amorphous Si81H19 at 2.581 g/cm³ by ML-r2SCAN+rVV10 (remark: a learned potential made the glass) -> tensile modulus 128 GPa
ScIn₃ deposited on Ge(110) by ML-r2SCAN with HSE06 band edges (remark: this method failed a lab check) -> barrier height ΦBn 0.45 eV
LaOsO3 (Pbcm) by ML-hybrid DFT (HSE06) -> predicted band gap 0.83 eV
RhAs deposited on 4H-SiC(0001̄) by ML-r2SCAN with HSE06 band edges (remark: this method failed a lab check) -> barrier height ΦBn 1.16 eV
Bi₃LiO₈ (Immm), (1 1 2) surface plane by ML-r2SCAN+rVV10 -> work function Φ 6.47 eV
CsFO₇P₂Si (P2₁) by ML-r2SCAN+U -> shear elastic modulus 27.0 GPa
Cs₄F₆Mn (R3̄c) by ML-DFT (r2SCAN) -> electron effective mass m* 0.48 m0
cubic YZn(100)/cubic GaAs(111)B Schottky contact, lattice match 2 by ML-r2SCAN+rVV10 with HSE06 band edges (remark: this method failed a lab check) -> barrier height ΦBn 0.72 eV
Br₄CaMn (C2/m) by ML-r2SCAN+U+rVV10 -> electron effective mass m* 1.37 m0
ZrNi deposited on AlGaAs₂(001) by ML-DFT (r2SCAN) -> interface energy E_int -0.01 J/m2
Ge₄HfNi₃ (P2₁/m), (0 1 2) surface plane by ML-RPBE -> adsorption energy of atomic hydrogen at the GGA-RPBE level -0.16 eV
single-layer WSi₂N₄/Re(0001) interface by ML-r2SCAN+rVV10 with HSE06 band edges (remark: this method failed a lab check) -> barrier height ΦBn 0.88 eV